Estimated by a model fitted to DFT

crystal & symmetry & case & functional & result \\
\hline
low quartz (SiO2) & - & F interstitial next to a single Li interstitial & ML-estimated HSE06 & binding energy of the pair in charge state 0 1.49 eV \\
Ga2O3 & C2/m & Ni on Ga moving with a neighbouring V_Ga in the -2 charge state, β-phase & ML-predicted r2SCAN & activation energy for migration 2.35 eV \\